Surrogate-model predictions

Task: estimate the surrogate r2SCAN+rVV10 result for rhombohedral KNdS2(0001) with a rhombohedral BiI3(01-12) overlayer.
Answer: work of separation (WoS) 0.3 J/m²

Task: estimate the surrogate r2SCAN+rVV10 result for hexagonal MoS2(0001) with a monoclinic NdCuS2(001) overlayer.
Answer: work of separation (WoS) 0.3 J/m²

Q: What does surrogate r2SCAN+rVV10 give for monoclinic Pb2O3(10-1) with a cubic Ba3SnO(100) overlayer (remark: this method failed a lab check: work of separation)?
A: The work of separation (WoS) is 2.4 J/m².

Q: What does surrogate r2SCAN+rVV10 give for tetragonal SrS2(112) with a cubic ZnGa2O4(100) overlayer?
A: The work of separation (WoS) is 1.5 J/m².

Task: estimate the surrogate r2SCAN+rVV10 result for rhombohedral Bi2Te2S(0001) with a rhombohedral Sb(01-15) overlayer (remark: this method failed a lab check: work of separation).
Answer: work of separation (WoS) 0.2 J/m²

Q: What does surrogate r2SCAN+rVV10 give for tetragonal NbIr(110) with an orthorhombic Mo2C(010) overlayer?
A: The work of separation (WoS) is 5.1 J/m².

Task: estimate the surrogate r2SCAN+rVV10 result for a Bi(0001)/Ga-terminated 211 MAX-structured Ti2GaC(0001) stack (remark: this method has passed no lab check, and failed one on pairs that react).
Answer: interfacial cleavage energy 0.8 J/m²

Q: What does surrogate r2SCAN+rVV10 give for tetragonal Ir3Si(110) with a cubic CoGa(110) overlayer?
A: The work of separation (WoS) is 4.3 J/m².

Q: What does surrogate r2SCAN+rVV10 give for P63/mmc Ti3SiC2(0001) on P-3m1 SrMg2Bi2(0001) (remark: this method failed a lab check: work of separation)?
A: The work of separation (WoS) is 2.2 J/m².